Estimated by a model fitted to DFT

ML-estimated r²SCAN+rVV10 predicts that Pm-3m ScPt3(100) on Fm-3m LaMg3(100) has an interface separation energy of 3.45 J m-2.